A fitted model's guesses for possibly hypothetical materials (not simulated directly)

When amorphous S93Ti7 oxide is calculated with ML-hybrid DFT (HSE06) (remark: a learned potential made the glass), the estimated electronic gap counting tail states is 4.44 eV.

When melt-quenched amorphous LaSiOxNy (La:Si = 59:41, O:N = 91:9) is calculated with ML-hybrid DFT (HSE06) (remark: a learned potential made the glass), the estimated electronic gap counting tail states is 4.80 eV.